Estimated by a model fitted to DFT

Immm LiC(101) on P-31m Li2ZrF6(10-11) | ML-r²SCAN+rVV10 | work of separation 0.29 J m-2
cubic MgTe2(110) with a L21 Co2FeAl(110) overlayer | ML-r²SCAN+rVV10 (remark: this method failed a lab check: work of separation) | work of separation 1.99 J m-2
rhombohedral Ga2O3(0001) with a cubic K2SiF6(111) overlayer | ML-r²SCAN+rVV10 | work of separation 0.63 J m-2
rhombohedral LaAlO3(0001) with a monoclinic ScTaO4(010) overlayer | ML-r²SCAN+rVV10 | work of separation 1.72 J m-2